Surrogate-model predictions for real and hypothetical materials (not simulated directly)

When amorphous Ge44Zr24Si23B9 oxynitride with 20% N is calculated with ML-r²SCAN+rVV10 (remark: a learned potential made the glass), the volumetric mass density is 3.98 g/cm^3.
We ran ML-r²SCAN+U+rVV10 on Rb5Fe6NiPd3Br29 (space group Cm) and found that its effective hole mass is 5.6 mₑ.
We ran ML-r²SCAN+rVV10 with HSE06 band edges on 1L MoSi2N4 on a Td-WTe2 electrode (remark: this method failed a lab check) and found that its Schottky barrier height for electrons is 0.95 eV.
We ran ML-r²SCAN+rVV10 on OsO2(101) with an Ir(111) overlayer (remark: this method failed a lab check) and found that its ideal work of separation (W_sep) is 2.48 J/m².